compound; space group; case; functional; remark; result
VCr2Si6; C222, #21; -; ML-r2SCAN; -; plasma frequency 1.58 eV
(100) Ga5TiO4 surface; P2_1/c, #14; -; ML-r2SCAN; -; work function φ 4.26 eV
C15H16N5O3; R3m; -; ML-r2SCAN+rVV10; -; m_h 12.1 m₀
RbZnAuSe2; Cmme, #67; -; ML-HSE06; -; predicted VBM–CBM gap 2.49 eV
In0.625Al0.0625Ga0.3125As/In0.0625Al0.9375As0.125Sb0.875 on InP(001); -; -; ML-HSE06+SOC; this method failed a lab check; valence band lineup (first layer measured from the second layer) -0.43 eV
(110) inverse spinel magnesium aluminium oxide surface; P4_122, #91; from the bulk band edges; ML-r2SCAN; -; E_vac − E_VBM 6.78 eV
Rh4Sb3; I4/mmm, #139; -; ML-r2SCAN; -; ΔH_f -0.36 eV atom⁻¹
Te-Ge-Sb-Bi glass (29 at.% Ge, 15 at.% Sb and 12 at.% Bi, balance Te); -; -; ML-r2SCAN with HSE06's shift; "a learned potential made the glass; this method failed a lab check"; predicted Tauc-plot optical bandgap 0.46 eV
crystalline Zr3TaC4/a-ZrO2; -; -; ML-r2SCAN; a learned potential made the glass; unrelaxed W_ad 1.98 J/m^2
Bi (elemental bismuth); Im-3m, #229; dilute Au solute; ML-r2SCAN; -; solution energy relative to the elemental solute 0.30 eV
Rb6HgTe2Se2; P6_3mc, #186; -; ML-r2SCAN+rVV10; -; ΔH_f -1.13 eV atom⁻¹
amorphous As29Si5Mg48S18; -; -; ML-r2SCAN with HSE06's shift; "a learned potential made the glass; this method failed a lab check"; predicted Tauc-plot optical bandgap 2.25 eV